Machine-learning estimates for materials that may not exist (not calculations)

ML-r2SCAN+rVV10 gives Zr2Te (P63/mmc) a DOS(E_F) of 0.481 per eV per atom.